Q: What does ML-r2SCAN+rVV10 give for Pd(111)/rock salt-structured HfN(001) (remark: this method failed a lab check)?
A: The separation work is 4.10 J/m².

Task: estimate the ML-r2SCAN+rVV10 result for Re(0001)/C(111) (diamond type) (remark: this method failed a lab check).
Answer: separation work 2.63 J/m²